Q: What does ML-HSE06 + spin-orbit coupling give for the Zn0.125Mg0.875S0.25Te0.75/ZnMgTe (Zn fraction 0.5625) heterojunction grown on CdSe(110) (remark: this method failed a lab check)?
A: The barrier height for holes going from the first layer to the second layer is -0.47 eV.

Task: estimate the ML-HSE06 + spin-orbit coupling result for the InGaAs (In fraction 0.25)/Hg0.25Zn0.1875Mg0.5625S heterojunction grown on InP(001) (remark: this method failed a lab check).
Answer: barrier height for holes going from the first layer to the second layer 1.51 eV

Task: estimate the ML-HSE06 + spin-orbit coupling result for the In0.1875Al0.6875Ga0.125As0.3125P0.6875/CdMgS (Cd fraction 0.5625) heterojunction grown on In0.875Al0.125As(001) (remark: this method failed a lab check).
Answer: barrier height for holes going from the first layer to the second layer 1.32 eV

Q: What does ML-HSE06 + spin-orbit coupling give for Al0.0625Ga0.9375P0.1875Sb0.8125/AlAs0.0625Sb0.9375 on InAs(001) (remark: this method failed a lab check)?
A: The barrier height for holes going from the first layer to the second layer is 0.39 eV.

Task: estimate the ML-HSE06 + spin-orbit coupling result for the Al0.75Ga0.25As0.5P0.5/SiGe (Ge fraction 0.875) heterojunction grown on GaAs(001) (remark: this method failed a lab check).
Answer: barrier height for holes going from the first layer to the second layer -1.14 eV

Task: estimate the ML-HSE06 + spin-orbit coupling result for the InGaAs (In fraction 0.3125)/InAlP (In fraction 0.9375) heterojunction grown on InP(001) (remark: this method failed a lab check).
Answer: barrier height for holes going from the first layer to the second layer 0.53 eV

Q: What does ML-HSE06 + spin-orbit coupling give for the In0.5Al0.1875Ga0.3125As/ZnMgSe (Zn fraction 0.1875) heterojunction grown on InP(001) (remark: this method failed a lab check)?
A: The barrier height for holes going from the first layer to the second layer is 1.55 eV.

Task: estimate the ML-HSE06 + spin-orbit coupling result for the InGaAs (In fraction 0.75)/Hg0.0625Zn0.125Cd0.8125Se heterojunction grown on GaSb(110) (remark: this method failed a lab check).
Answer: barrier height for holes going from the first layer to the second layer 0.82 eV

Q: What does ML-HSE06 + spin-orbit coupling give for the GaAsP (P fraction 0.125)/AlAsP (P fraction 0.3125) heterojunction grown on Ge(110) (remark: this method failed a lab check)?
A: The barrier height for holes going from the first layer to the second layer is 0.65 eV.

Task: estimate the ML-HSE06 + spin-orbit coupling result for the In0.125Al0.875As0.0625P0.9375/CdMgSe (Cd fraction 0.8125) heterojunction grown on InP(001) (remark: this method failed a lab check).
Answer: barrier height for holes going from the first layer to the second layer 0.38 eV

Task: estimate the ML-HSE06 + spin-orbit coupling result for the Hg0.6875Zn0.3125S0.5Te0.5/Al0.9375Ga0.0625As0.0625Sb0.9375 heterojunction grown on Al0.125Ga0.875Sb(001) (remark: this method failed a lab check).
Answer: barrier height for holes going from the first layer to the second layer -0.29 eV

Q: What does ML-HSE06 + spin-orbit coupling give for Si0.28125Ge0.71875/Si0.5625Ge0.4375 on Si(110) (remark: this method failed a lab check)?
A: The barrier height for holes going from the first layer to the second layer is 0.31 eV.

Task: estimate the ML-HSE06 + spin-orbit coupling result for the Al0.25Ga0.75As0.6875Sb0.3125/AlAsSb (Sb fraction 0.3125) heterojunction grown on InP(001) (remark: this method failed a lab check).
Answer: barrier height for holes going from the first layer to the second layer 0.37 eV

Task: estimate the ML-HSE06 + spin-orbit coupling result for the GaN/In0.25Al0.625Ga0.125N heterojunction grown on Cd0.0625Zn0.9375O(0001) (remark: this method failed a lab check).
Answer: barrier height for holes going from the first layer to the second layer 0.21 eV

Task: estimate the ML-HSE06 + spin-orbit coupling result for the CdSSe (Se fraction 0.5625)/Hg0.3125Cd0.6875S0.375Se0.625 heterojunction grown on In0.25Ga0.75Sb(001) (remark: this method failed a lab check).
Answer: barrier height for holes going from the first layer to the second layer -0.20 eV

Q: What does ML-HSE06 + spin-orbit coupling give for In0.125Al0.6875Ga0.1875N/In0.25Al0.75N on In0.0625Al0.9375N(0001) (remark: this method failed a lab check)?
A: The barrier height for holes going from the first layer to the second layer is -0.20 eV.